Estimates, from a fitted model

For each compound: ML-estimated Debye temperature θ_D [K]; ML-estimated shear modulus [GPa]; ML-estimated highest phonon frequency [cm-1]; ML-estimated thermal conductivity [W/mK]
TaGa2Fe2Ni4 is 298 59 280 12
YIn2 is 230 31.8 180 16
Ru0.72Au0.28 is 369 113 240 51
Au0.34Pd0.66Te2 is 189 24.0 180 12
V2.76SiMo0.24 is 529 93 400 15
AlFe2Co is 467 89 340 23
Li12Ge13Te17Se2 is 205 15.3 320 0.79
CaH20S2N2O14 is 361 10.2 3300 1.0
BaNiMoAs2 (#139) is 269 40.2 280 11
V0.77Nb0.23 is 328 41.3 310 15
BaAg2TiTe4 is 145 12.2 260 0.51
Nb0.59Zr0.41S2 is 283 27.8 390 5.6
Zn3Sb1.99Te0.01 is 208 19.2 190 1.9
B0.95Al0.05 is 1175 174 1200 39
I4/mmm SrCrNiO4 is 418 52 750 3.0
HfRhSb is 297 69 200 10
W2PtC is 351 142 600 20
Er0.9Dy0.1 is 185 27.8 130 9
YRu2 is 263 43.0 270 14
NbPAs3C is 448 86 670 8
ZrWSe5 is 178 17.2 330 1.6
Mg0.53Co0.47Se (#129) is 236 20.1 290 2.8
Zr2Ni0.78Fe0.22 is 224 24.2 210 7.4
Lu0.6Al0.4MnSi is 410 75 410 4.8